Machine-learning estimates, not calculations

estimated HSE06 hybrid DFT gives the As<sub>In</sub>–Hf<sub>In</sub> pair in zinc-blende InP a pairing energy for (As<sub>In</sub>–Hf<sub>In</sub>)<sup>••</sup> formed from As<sub>In</sub><sup>•</sup> + Hf<sub>In</sub><sup>•</sup> (isolated defects minus complex) of -0.18 eV.
ML-predicted HSE06 hybrid DFT gives the W<sub>Ga</sub>–Cr<sub>i</sub> pair in zinc-blende GaP (F-43m, #216) a pairing energy for (W<sub>Ga</sub>–Cr<sub>i</sub>)<sup>•••</sup> formed from W<sub>Ga</sub><sup>••</sup> + Cr<sub>i</sub><sup>•</sup> (isolated defects minus complex) of -0.39 eV.
ML-HSE06 hybrid DFT predicts that the Sn<sub>Si</sub>–Be<sub>i</sub> pair in diamond cubic Si has a pairing energy for neutral defects (isolated defects minus complex) of 0.24 eV.
surrogate HSE06 hybrid DFT gives the Be<sub>Zr</sub>–Te<sub>O</sub> pair in monoclinic ZrO<sub>2</sub> (P2<sub>1</sub>/c, #14) a pairing energy for (Be<sub>Zr</sub>–Te<sub>O</sub>)<sup>×</sup> formed from Be<sub>Zr</sub>′′ + Te<sub>O</sub><sup>••</sup> (isolated defects minus complex) of 3.32 eV.